All values below are estimates from a machine-learned model of what the named method would give, not calculations or measurements. Some random noise has been added.

For the binding energy (separated minus paired, all defects neutral) for substitutional Sn on the Ge site immediately neighbouring a single H atom replacing Ge in germanium, the ML-predicted HSE06 value is 0.44 eV.
If ML-predicted HSE06 is used for Ru occupying one Si site paired with a substitutional F atom at nearest-neighbour distance in silicon, the resulting binding energy (energy released when two neutral defects form a neutral pair) is about 2.43 eV.
Next is a pair of adjacent defects in Si (Fd-3m) comprising the P-on-Si substitution and the Mn_Si substitutional defect, where ML-predicted HSE06 puts the neutral-state binding energy at 1.8 eV.
The association energy (energy released on pairing, with all species neutral) obtained with ML-predicted HSE06 for one Ti atom in place of a host Ge atom next to one Ag atom in place of a host Ge atom in Ge is about 0.6 eV.
Next is the Ru_i defect adjacent to the Cl_i defect in silicon, where ML-predicted HSE06 puts the binding energy (drop in energy from two distant neutral defects to one neutral pair) at 0.4 eV.
The ML-predicted HSE06 result for the total neutral-cluster binding energy of the Ge2SeV complex in Si is 3.85 eV.
Method: ML-predicted HSE06; property: neutral binding energy (referenced to the two isolated neutral defects, positive if pairing is favoured); structure: the nearest-neighbour configuration of Li occupying one Ge site and B at an interstitial site in SiGe (F-43m); value: 5.0 eV.
[ML-predicted HSE06] The binding energy (cost of moving the two defects far apart, all species neutral) for Zr on the Ge sublattice with an extra Fe atom between lattice sites as its nearest neighbour in SiGe, ordered as zinc blende (the real alloy is random) is 2.00 eV.
For vanadium on the Ge sublattice directly beside an extra Zr atom between lattice sites in SiGe, ordered as zinc blende (the real alloy is random), we find the ML-predicted HSE06 binding energy (energy released when two neutral defects form a neutral pair) to be 2.2 eV.
The ML-predicted HSE06 result for the interstitial trapping energy of the complex formed when interstitial Pt joins a cluster of two Sn substituted next to a vacancy in Si (remark: all defects neutral) is 3.8 eV.
Evaluating the total binding energy (energy released on assembling the neutral cluster from isolated neutral defects) for a single Zn2SbV defect in Si (Fd-3m) with ML-predicted HSE06 gives 5.6 eV.
If you need the binding energy (drop in energy from two distant neutral defects to one neutral pair) for the Re-on-Si substitution and a single Ru interstitial on neighbouring sites in SiGe (F-43m), ML-predicted HSE06 gives 2.0 eV.
For the first-neighbour pair formed by a single Zr interstitial and an interstitial C atom in Si, the neutral complex binding energy expected from ML-predicted HSE06 is 1.6 eV.
Based on ML-predicted HSE06, the pairing energy (isolated neutral defects minus neutral pair, positive if bound) for a defect pair in Ge with Ru on the Ge sublattice next to a substitutional Fe atom is estimated at about 1.07 eV.
Based on ML-predicted HSE06, the pair binding energy (energy of the isolated neutral defects minus that of the neutral pair) for SiGe, ordered as zinc blende (the real alloy is random) containing Se substituting for Si and Ag at an interstitial site as nearest neighbours is estimated at 0.7 eV.
The ML-predicted HSE06 value of the incremental binding energy (separate cluster and interstitial minus the combined complex, all neutral) for interstitial W attached to the vacancy-centred B3V cluster in Si (Fd-3m) is about 4.5 eV.
